Surrogate-model predictions for known or invented materials.

With ML-G0W0 from HSE06 with spin-orbit coupling, we obtain for AgCdVO$_{4}$ (Pnma, orthorhombic) an estimated band-gap energy of 4.07 eV.
With ML-r²SCAN+rVV10 with HSE06 band edges, we obtain for monoclinic neodymium phosphate (001) deposited on trigonal lanthanum oxide (01$\bar{1}$1) (remark: 4f levels left out) a VBM of NdPO$_{4}$ relative to La$_{2}$O$_{3}$ of -1.48 eV.
Calculations on a-Sn$_{15}$Ge$_{32}$Te$_{18}$S$_{35}$ (at.%) with ML-r²SCAN+rVV10 (remark: a learned potential made the glass) yield a Young's modulus (Y) of 28.2 GPa.
With ML-r²SCAN+rVV10, we obtain for NaZnCl$_{4}$ (P2/c, monoclinic) an E$_{form}$ of -1.38 eV atom⁻¹.
Calculations on Cu(HSO3)2 (P21/c) with ML-r²SCAN+rVV10 yield an E$_{form}$ of -1.10 eV atom⁻¹.
Calculations on a-TiO$_{2}$–ZnO–Ta$_{2}$O$_{5}$ (64.5 mol% TiO$_{2}$, 28 mol% ZnO, 7.5 mol% Ta$_{2}$O$_{5}$) with ML-r²SCAN with HSE06's shift (remark: a learned potential made the glass; this method failed a lab check) yield an estimated E$_{g}$ (Tauc) of 4.12 eV.
Calculations on a-Si$_{4}$Sb$_{12}$Te$_{75}$S$_{9}$ (at.%) with ML-r²SCAN (remark: a learned potential made the glass) yield a total dielectric constant (electronic + ionic) of 34.3.
With ML-r²SCAN+U, we obtain for BaFe$_{2}$O(BO$_{3}$)$_{2}$ (R32, rhombohedral) (remark: without LO-TO splitting) a highest optical phonon frequency at Γ of 1267 cm^-1.